Estimates for ideal, clean interfaces

| Crystal | Theory | Remark | Work of separation [J/m²] |
|---|---|---|---|
| NbB2(10-11) (P6/mmm)/SrAs(10-10) (P-62m) | surrogate r2SCAN+rVV10 | this method failed a lab check: work of separation | 1.74 |
| SnO2(100) (P4_2/mnm)/BeSiN2(010) (Pna2_1) | surrogate r2SCAN+rVV10 | - | 2.81 |
| Nb3Sn(100) (Pm-3n)/SrWO4(001) (I4_1/a) | surrogate r2SCAN+rVV10 | this method failed a lab check: work of separation | 1.73 |
| ScRh3(111) (Pm-3m)/Ba4Sb2O(101) (I4/mmm) | surrogate r2SCAN+rVV10 | this method failed a lab check: work of separation | 1.6 |
| MoTe2(0001) (P6_3/mmc)/ZnAl2S4(111) (Fd-3m) | surrogate r2SCAN+rVV10 | - | 0.62 |
| CoPt(001) (P4/mmm)/ZrPtGe(100) (Pnma) | surrogate r2SCAN+rVV10 | - | 4.71 |
| Bi2Ir2O7(100) (Fd-3m)/Na4OI2(001) (I4/mmm) | surrogate r2SCAN+rVV10 | this method failed a lab check: work of separation | 0.29 |
| I4/mmm TiAl3(101) on Pm-3n W(110) | surrogate r2SCAN+rVV10 | - | 5.29 |